formula	theory	remark	electron barrier from the first layer into the second layer [eV]
GaSb/In$_{0.4375}$Al$_{0.5625}$P$_{0.4375}$Sb$_{0.5625}$ heterostructure grown on InP(001)	ML-HSE06 + SOC	this method failed a lab check	0.00